formula, space group, theory, remark, result
Zn3Se2Te, Cc, ML-GW (G0W0@r2SCAN), -, predicted smallest valence-to-conduction band separation at the same k-point 2.52 eV
Ca2ScAg, P4mm, ML-DFT-r2SCAN, -, transverse speed of sound 2.37 km/s
Zr2Mn3Si, C2/m, ML-DFT-r2SCAN, -, density of states at the Fermi level with spin-orbit coupling 0.69 per eV per atom
glassy Fe37B38P25, -, ML-DFT-r2SCAN, a learned potential made the glass, average bond distance 2.257 Å
Li5ScF8, I-4, ML-DFT-r2SCAN, -, "m*_DOS,h 20.6 m_e"
ZnInAlTe2Se2, C2, ML-DFT-r2SCAN, -, r²SCAN bandgap excluding SOC 1.58 eV
K3GaS3, P2_1/c, ML-DD-r2SCANH with spin-orbit coupling, -, "smallest vertical gap relative to the band gap Eg, both from DD-r2SCANH 0.009 eV"
Ca5Al2Ga15Co6, Pmmm, ML-DFT-r2SCAN, -, vibrational free energy at 100 K 28.0 meV per atom